Surrogate-model predictions

We ran ML-estimated r2SCAN+rVV10 on Pmmn Cu3Al(100) on P-3m1 Sb2Te(0001) and found that its work of separation is 1.03 J/m².
When P4/nmm BiOI(001) on P4/nmm PbBrF(001) is calculated with ML-estimated r2SCAN+rVV10, the work of separation is 0.33 J/m².
We ran ML-estimated r2SCAN+rVV10 on P-6m2 ZrTe(10-10)/Fd-3m C(111) (remark: this method failed a lab check: work of separation) and found that its work of separation is 2.19 J/m².
When I-42d AgAlTe2(110) on P63mc CdSe(11-20) is calculated with ML-estimated r2SCAN+rVV10, the work of separation is 0.28 J/m².
When Fm-3m Pt(100)/C2/m Ni3Sn4(20-1) is calculated with ML-estimated r2SCAN+rVV10, the work of separation is 3.62 J/m².
When Fm-3m PtSn2(111) on R-3m Bi(01-12) is calculated with ML-estimated r2SCAN+rVV10, the work of separation is 0.76 J/m².
We ran ML-estimated r2SCAN+rVV10 on I4/mcm CuAl2(211)/Pbcm PbO(100) (remark: this method failed a lab check: work of separation) and found that its work of separation is 0.57 J/m².
We ran ML-estimated r2SCAN+rVV10 on TiAl(101) on Ni2Si(210) (Co2Si structure) (remark: this method has passed no lab check, and failed one on pairs that react) and found that its work of separation is 3.74 J/m².